Machine-learning estimates, not calculations

estimated r2SCAN+rVV10 gives Ru (0001) deposited on hexagonal NbN (10-11) a W_sep of 4.41 J/m^2.
estimated r2SCAN+rVV10 gives AlB2-type YSi2 (10-10) deposited on InGaP2 (100) [zincblende (110)] (remark: this method failed a lab check: work of separation) a W_sep of 1.02 J/m^2.
estimated r2SCAN+rVV10 gives Fe4N (100) deposited on ScS (100) a W_sep of 2.35 J/m^2.
estimated r2SCAN+rVV10 predicts that Fm-3m CoSi2(110) on P6/mmm TaB2(10-12) has a W_sep of 3.55 J/m^2.